Task: estimate the ML-r²SCAN+rVV10 result for amorphous Si89Ni11 oxide (remark: a learned potential made the glass).
Answer: density 2.38 g/cm³

Task: estimate the ML-r2SCAN meta-GGA result for amorphous antimony-tellurium-sulfur (44 at.% Sb, 21 at.% Te and 35 at.% S) (remark: a learned potential made the glass).
Answer: static dielectric constant 33.4

Task: estimate the ML-r²SCAN+rVV10 result for Sr8Fe4Te24Pd3Rh (space group #164).
Answer: energy of formation -0.83 eV/atom

Q: What does ML-r2SCAN meta-GGA give for the F-terminated diamond (110)/TaB2 interface?
A: The interface energy is -3.04 J/m².